Estimated by a model fitted to DFT

Formula  Method  Ideal work of separation [J/m²]
tetragonal FePt(001) with a hexagonal Ru(0001) overlayer  ML-predicted r²SCAN+rVV10  5.17